Surrogate-model predictions

Calculations on In on Ga's site next to Li on Ga's site in zinc-blende GaAs (space group F-43m) with surrogate HSE06 yield a complex binding energy, In_Ga(0) + Li_Ga(0) → In_Ga–Li_Ga(0) of 0.05 eV.